Task: estimate the ML-DFT (r2SCAN) result for crystalline Ta3Mo deposited on a-HfO2, interfacial oxygen 2 nm⁻² (remark: a learned potential made the glass).
Answer: unrelaxed work of separation 3.2 J/m²

Q: What does ML-DFT (r2SCAN) give for crystalline Zr3Hf deposited on a-ZrO2 (remark: a learned potential made the glass)?
A: The unrelaxed work of separation is 4.4 J/m².

Q: What does ML-DFT (r2SCAN) give for largely disordered Hf3Ca on amorphous Al2O3 (remark: a learned potential made the glass)?
A: The unrelaxed work of separation is 4.3 J/m².

Task: estimate the ML-DFT (r2SCAN) result for crystalline Ta3YN4 deposited on a-HfSiO4 (remark: a learned potential made the glass).
Answer: unrelaxed work of separation 1.2 J/m²

Task: estimate the ML-DFT (r2SCAN) result for Pt3Ba on amorphous ZrO2 (remark: a learned potential made the glass).
Answer: unrelaxed work of separation 1.7 J/m²

Task: estimate the ML-DFT (r2SCAN) result for GaSi on amorphous Al2O3 (remark: a learned potential made the glass).
Answer: unrelaxed work of separation 1.2 J/m²

Q: What does ML-DFT (r2SCAN) give for Ag3Nb deposited on a-ZrO2 (remark: a learned potential made the glass)?
A: The unrelaxed work of separation is 0.7 J/m².

Task: estimate the ML-DFT (r2SCAN) result for Rh3La on amorphous Al2O3 (remark: a learned potential made the glass).
Answer: unrelaxed work of separation 2.0 J/m²

Q: What does ML-DFT (r2SCAN) give for largely disordered ZrBa deposited on a-HfO2, interfacial oxygen 7 nm⁻² (remark: a learned potential made the glass)?
A: The unrelaxed work of separation is 3.0 J/m².

Task: estimate the ML-DFT (r2SCAN) result for AlOs on amorphous ZrO2 (remark: a learned potential made the glass).
Answer: unrelaxed work of separation 2.7 J/m²

Task: estimate the ML-DFT (r2SCAN) result for Ru3Hf on amorphous SiO2 (remark: a learned potential made the glass).
Answer: unrelaxed work of separation 1.6 J/m²

Task: estimate the ML-DFT (r2SCAN) result for Ni3La on amorphous HfO2 (remark: a learned potential made the glass).
Answer: unrelaxed work of separation 2.5 J/m²